Estimates, from a fitted model

For each compound: ML-estimated band gap [electronvolts]; ML-estimated tensile modulus [GPa]
V0.88Bi0.12O2 1.05 116
RbBiP$_2$S$_6$ 2.32 30.2
TbCu₃Te₂.₉₉Se₀.₀₁ 0.36 63
Si$_{0.01}$As$_{0.99}$OsS 1.31 289
Li$_2$Cd$_2$AgI$_5$Br$_2$ 3.19 17.1
Mg$_{0.9}$Ni$_{0.1}$O 4.99 297
Zn$_{0.3}$Ni$_{0.7}$TiO$_3$ 2.59 216
SrBiAl$_{0.3}$Sc$_{0.7}$O$_4$ 3.26 121
NaCu$_2$BCl$_2$O$_3$ 2.80 46.9
KAgHfS3 2.02 56
Rb$_3$Te$_2$I$_7$ 1.55 13.4
Rb$_{0.4}$Cs$_{0.6}$H 4.32 17.6
Cs$_4$CrP$_2$O$_{10}$ (No. 14) 2.52 31.9
Rb$_2$Li$_2$TcI$_3$O$_{13}$ 2.65 37.0
AgSn$_2$Br$_5$ (No. 140) 2.63 22.9
AgAuSe$_4$ (No. 11) 0.67 42.9